Rough figures, taken from calculations and perturbed at random

* bixbyite In2O3 in Ia-3, 1NN complex of substitutional Hf on the In site with a vacancy on the In sublattice: approximate HSE06 (remark: the host may rearrange around Hf_In–v_In(+1)) location of ε(+1/-2) above the valence band edge 1.85 eV
* theta-Al2O3, N_O-Si_Al complex: approximate HSE06 +2/+1 level, VBM-referenced 0.45 eV
* wurtzite GaN, B-on-Ga substitution as a nearest neighbour of Mn substituting for Ga: approximate HSE06 transition level above valence band (0/-1) 1.41 eV
* zinc-blende AlAs, nearest-neighbor pair of a H_i interstitial and a vacancy on the Al site: approximate HSE06 (remark: v_Al–H_i can rearrange into a lower defect) +1/0 thermodynamic level (from VBM) 0 eV